Learned estimates of DFT results for possibly hypothetical materials (not first-principles results):

Cd₄Zn₁₂Te₄Se₉S₃ (P-1), S(Cd), in the growth that favours it most by ML-r2SCAN+rVV10 with HSE06 band edges (remark: further charges may be stable) -> formation energy with Fermi level at valence band top (charge 0) 2.28 eV
half-Heusler BiNiDy, Sb(Bi), in the growth that favours it most by ML-r2SCAN with HSE06 band edges (remark: further charges may be stable) -> formation energy with Fermi level at valence band top (charge 0) -0.03 eV